A fitted model's guesses for known or invented materials (not first-principles results)

Q: What does ML-r2SCAN give for a neutral missing palladium atom (VPd) in Ag2CdPd5SeTe [No. 12] (under palladium-rich conditions)?
A: The E_form is 0.4 eV.

Q: What does ML-r2SCAN give for a neutral missing phosphorus atom (VP) in BN2O3PTh [No. 14] (under phosphorus-rich conditions)?
A: The E_form is 8.5 eV.

Q: What does ML-r2SCAN give for a neutral missing tin atom (VSn) in LiSnTe2 [No. 166] (under tin-rich conditions)?
A: The E_form is 1.4 eV.

Q: What does ML-r2SCAN give for a neutral missing rhodium atom (VRh) in B2Rh5Sb2Si [No. 127] (under rhodium-rich conditions)?
A: The E_form is 1.3 eV.

Q: What does ML-r2SCAN give for a neutral missing tellurium atom (VTe) in InPt2Te3 [No. 164] (under tellurium-rich conditions)?
A: The E_form is 2.0 eV.

Task: estimate the ML-r2SCAN result for a neutral Pd vacancy in Mn3Pd12Cu [P4/mmm] (Pd-rich).
Answer: E_form 1.3 eV

Q: What does ML-r2SCAN give for a neutral missing germanium atom (VGe) in GePd3U2 [No. 194] (under germanium-rich conditions)?
A: The E_form is 2.5 eV.

Q: What does ML-r2SCAN give for a neutral missing nitrogen atom (VN) in InNSr2 [No. 63] (under nitrogen-rich conditions)?
A: The E_form is 0.9 eV.

Q: What does ML-r2SCAN+rVV10 give for a neutral missing bromine atom (VBr) in Br17Cs2Ge2Li3Tc2 [No. 139] (under bromine-rich conditions)?
A: The E_form is 1.8 eV.

Task: estimate the ML-r2SCAN result for a neutral missing nitrogen atom (VN) in C2Cr4LaN4Ru14 [No. 194] (under nitrogen-rich conditions).
Answer: E_form 1.5 eV

Q: What does ML-r2SCAN give for a neutral missing oxygen atom (VO) in Hf2O6Ti [No. 15] (under oxygen-rich conditions)?
A: The E_form is 5.9 eV.

Q: What does ML-r2SCAN give for a neutral missing silicon atom (VSi) in Ge6Ir4Mo9Si3Ta2 [No. 225] (under silicon-rich conditions)?
A: The E_form is 3.4 eV.

Q: What does ML-r2SCAN+rVV10 give for a neutral Se vacancy in Rb2Ga2Se3 [C2/m] (Se-rich)?
A: The E_form is 3.0 eV.

Task: estimate the ML-r2SCAN result for a neutral missing silver atom (VAg) in Ag2Hf4O9 [No. 12] (under silver-rich conditions).
Answer: E_form 0.9 eV

Q: What does ML-r2SCAN+rVV10 give for a neutral missing nitrogen atom (VN) in AlNPr3 [No. 221] (under nitrogen-rich conditions)?
A: The E_form is 4.1 eV.

Task: estimate the ML-r2SCAN+rVV10 result for a neutral missing carbon atom (VC) in C14H17NO2 [No. 4] (under carbon-rich conditions).
Answer: E_form 0.3 eV

Q: What does ML-r2SCAN give for a neutral Pr vacancy in PrRh2Zn4 [I4/mmm] (Pr-rich)?
A: The E_form is 2.6 eV.

Q: What does ML-r2SCAN give for a neutral missing nitrogen atom (VN) in Ba6N3Te2 [No. 12] (under nitrogen-rich conditions)?
A: The E_form is 0.5 eV.

Task: estimate the ML-r2SCAN+U result for a neutral missing oxygen atom (VO) in zircon-type lanthanum(III) phosphate (under oxygen-rich conditions).
Answer: E_form 5.4 eV

Task: estimate the ML-r2SCAN result for a neutral missing nitrogen atom (VN) in N40PdTi39 [No. 8] (under nitrogen-rich conditions).
Answer: E_form 0.4 eV

Q: What does ML-r2SCAN give for a neutral missing oxygen atom (VO) in AlCd2NbO6 [No. 2] (under oxygen-rich conditions)?
A: The E_form is 4.7 eV.

Task: estimate the ML-r2SCAN+U result for a neutral missing oxygen atom (VO) in GaNi2O4 [No. 227] (under oxygen-rich conditions).
Answer: E_form 2.8 eV

Q: What does ML-r2SCAN+rVV10 give for a neutral Br vacancy in TlHBr2Cl [I4/mmm] (Br-rich)?
A: The E_form is 1.2 eV.

Task: estimate the ML-r2SCAN+rVV10 result for a neutral missing thallium atom (Va_Tl) in C42LiS8TlV4 [No. 1] (under thallium-rich conditions).
Answer: E_form 0.6 eV

Task: estimate the ML-r2SCAN result for a neutral missing aluminum atom (VAl) in Al4N3 [No. 139] (under aluminum-rich conditions).
Answer: E_form 0.1 eV

Q: What does ML-r2SCAN give for a neutral missing selenium atom (VSe) in CdPd5Se [No. 123] (under selenium-rich conditions)?
A: The E_form is 2.6 eV.

Task: estimate the ML-r2SCAN result for a neutral missing titanium atom (VTi) in Co25Ge16Rh6Ti17 [No. 217] (under titanium-rich conditions).
Answer: E_form 0.8 eV

Task: estimate the ML-r2SCAN+rVV10 result for a neutral missing iodine atom (VI) in BiI3Rb4Sr [No. 129] (under iodine-rich conditions).
Answer: E_form 3.7 eV

Q: What does ML-r2SCAN give for a neutral missing oxygen atom (VO) in CaO4Y3 [No. 221] (under oxygen-rich conditions)?
A: The E_form is 6.5 eV.

Task: estimate the ML-r2SCAN result for a neutral missing oxygen atom (VO) in O2PbZr3 [No. 63] (under oxygen-rich conditions).
Answer: E_form 5.5 eV

Q: What does ML-r2SCAN+rVV10 give for a neutral Se vacancy in Li2LaCeSe4 [P2/m] (Se-rich)?
A: The E_form is 4.6 eV.

Q: What does ML-r2SCAN give for a neutral O vacancy in HfTi2O6 [C2/m] (O-rich)?
A: The E_form is 5.6 eV.